A fitted model's guesses.

With ML-r2SCAN, we obtain for Ga2 Ni6 Ta3 [Im-3m] an absorptive part of the interband relative permittivity at 1 eV of 45.
Calculations on Rb2 S4 Si1 Zn1 [P1] with ML-r2SCAN+rVV10 shifted to the HSE06 gap yield a RI (long-wavelength limit) of 2.0.
With ML-r2SCAN shifted to the HSE06 gap, we obtain for Au1 K5 S4 [C2/m] an index of refraction n for 589 nm light of 2.1.
With ML-r2SCAN, we obtain for Ga2 Si1 Sr1 Zn1 [Imm2] a 550 nm reflectance of 54 %.
With ML-r2SCAN, we obtain for Ca1 Pd6 Zn1 [P-6m2] a Fermi-level density of states of 0.8 per eV per atom.
With ML-r2SCAN, we obtain for Cr1 Ru2 Ta1 [P4/mmm] a spin-orbit-corrected cohesive energy E_coh of 6.1 eV atom⁻¹.
With ML-r2SCAN+rVV10, we obtain for the neutral Ag vacancy in Ag2 Mn1 Pb1 Se3 Te1 [Cm] a vacancy-induced Δμ_tot of 0.00 μB.
Calculations on Ga4SbP3 [P-43m] with ML-r2SCAN+rVV10 and r2SCAN yield an elastic tensor component C44 of 66 GPa.